Estimates, from a fitted model

# ML-estimated thermal conductivity [W/(cm K)]; ML-estimated bulk modulus [gigapascals]; ML-estimated average atomic volume [Å³]; ML-estimated microhardness [gigapascals]; ML-estimated Debye temperature [kelvins]
Ga$_8$Se$_6$Si, 0.0181 41 23.3 2.79 240
tetragonal Bi$_2$SiTi$_5$ (I4/mcm, no. 140), 0.0395 110 18.71 6.4 273
TlP, 0.071 55 26.1 2.23 201
orthorhombic LaO$_3$Tl (Pnma, no. 62), 0.0220 130 15.00 4.75 320
BaGa2SiSe6, 0.0065 40 26.1 4.18 220
CoO5Zr2, 0.0354 160 12.10 9.5 514
Bi$_5$S$_2$Se$_6$Tl, 0.0059 41 28.0 0.84 167
monoclinic Ca$_4$Er$_3$O$_{10}$Tb (Cm, no. 8), 0.0161 120 14.25 7.9 435
CeTeYSe2, 0.0111 54 28.9 2.24 213
Ag$_3$GeP$_7$, 0.0156 69 19.36 5.2 321
cubic Fe$_2$Se$_4$Zn (Fd$\bar{3}$m, no. 227), 0.0299 64 20.5 2.39 246
Li$_{0.81}$Ag$_{0.19}$InSe$_2$, 0.0217 36 25.2 1.84 209
O$_3$ScTm, 0.0292 180 12.08 9.2 511
Ag$_2$CaSe$_2$, 0.0086 56 22.9 0.90 213
GaNaSe$_2$, 0.0162 31 24.2 1.31 207
SiTaZr, 0.257 160 17.65 11.8 370
YbAsPt, 0.060 120 19.51 4.18 207
BeS$_4$Y$_2$, 0.0283 72 21.8 3.90 338
Zr0.79Ti0.21CoSb, 0.116 130 18.25 7.9 394
YbZn2Te3SbO12, 0.0151 68 14.35 5.2 315
BrCuI$_5$La$_2$S$_3$, 0.0062 21 33.3 1.36 150
Br$_2$O$_6$Sb$_2$Zr, 0.0243 40 18.01 3.69 262
AgInOS, 0.0151 69 17.27 1.95 225
Ru$_{0.2}$Pd$_{0.8}$O$_2$, 0.098 170 10.90 9.2 407